{"formula": "FeGa2Se4", "sg": "I-42m", "xc": "ML-DFT-r2SCAN", "highest longitudinal phonon frequency at gamma [cm-1]": 277}
{"formula": "Ag2Ga2SnS6", "sg": "C2/m", "xc": "ML-DFT-r2SCAN", "highest longitudinal phonon frequency at gamma [cm-1]": 372}
{"formula": "Fe5Mo2O12", "sg": "Pmn21", "xc": "ML-r2SCAN+U", "highest longitudinal phonon frequency at gamma [cm-1]": 799}
{"formula": "Mn2GeO4", "sg": "P2/m", "xc": "ML-r2SCAN+U", "highest longitudinal phonon frequency at gamma [cm-1]": 704}
{"formula": "Fe2CrO4Cl", "sg": "Pbcm", "xc": "ML-r2SCAN+U", "highest longitudinal phonon frequency at gamma [cm-1]": 737}
{"formula": "Ba2SrO3", "sg": "P-3m1", "xc": "ML-DFT-r2SCAN", "highest longitudinal phonon frequency at gamma [cm-1]": 433}
{"formula": "LiBeTl2CuS3", "sg": "Cm", "xc": "ML-r2SCAN+rVV10", "highest longitudinal phonon frequency at gamma [cm-1]": 559}
{"formula": "LaMgAl11O19", "sg": "P63mc", "xc": "ML-DFT-r2SCAN", "highest longitudinal phonon frequency at gamma [cm-1]": 898}
{"formula": "YGaS3", "sg": "P-1", "xc": "ML-r2SCAN+rVV10", "highest longitudinal phonon frequency at gamma [cm-1]": 419}
{"formula": "Ba2ZnN2", "sg": "I4/mmm", "xc": "ML-DFT-r2SCAN", "highest longitudinal phonon frequency at gamma [cm-1]": 774}
{"formula": "MgBe3Se4", "sg": "I-42m", "xc": "ML-DFT-r2SCAN", "highest longitudinal phonon frequency at gamma [cm-1]": 539}
{"formula": "Sm4O4Te3", "sg": "Amm2", "xc": "ML-DFT-r2SCAN", "highest longitudinal phonon frequency at gamma [cm-1]": 537}
{"formula": "Mg2PdO4", "sg": "P4122", "xc": "ML-DFT-r2SCAN", "highest longitudinal phonon frequency at gamma [cm-1]": 695}
{"formula": "Rb2O3", "sg": "Cmc21", "xc": "ML-r2SCAN+rVV10", "highest longitudinal phonon frequency at gamma [cm-1]": 958}
{"formula": "CoZnMnF6", "sg": "P312", "xc": "ML-r2SCAN+U", "highest longitudinal phonon frequency at gamma [cm-1]": 494}
{"formula": "SrAl4O7", "sg": "Pmn21", "xc": "ML-DFT-r2SCAN", "highest longitudinal phonon frequency at gamma [cm-1]": 978}
{"formula": "Sb2AgF12", "sg": "P-1", "xc": "ML-r2SCAN+rVV10", "highest longitudinal phonon frequency at gamma [cm-1]": 704}
{"formula": "PbSiO4", "sg": "P21/c", "xc": "ML-DFT-r2SCAN", "highest longitudinal phonon frequency at gamma [cm-1]": 1019}
{"formula": "Li4Cu3Ag2Te12P3", "sg": "I-4", "xc": "ML-DFT-r2SCAN", "highest longitudinal phonon frequency at gamma [cm-1]": 366}
{"formula": "Mg2Zr17Ga4ReO44", "sg": "I-4m2", "xc": "ML-DFT-r2SCAN", "highest longitudinal phonon frequency at gamma [cm-1]": 763}
{"formula": "monoclinic Rb2MoO4", "xc": "ML-DFT-r2SCAN", "highest longitudinal phonon frequency at gamma [cm-1]": 904}
{"formula": "ThTc2O6", "sg": "Pnma", "xc": "ML-DFT-r2SCAN", "highest longitudinal phonon frequency at gamma [cm-1]": 760}
{"formula": "CoNbO4", "sg": "C2/m", "xc": "ML-r2SCAN+U", "highest longitudinal phonon frequency at gamma [cm-1]": 952}
{"formula": "Ba3Ca2MgO6", "sg": "Cm", "xc": "ML-DFT-r2SCAN", "highest longitudinal phonon frequency at gamma [cm-1]": 566}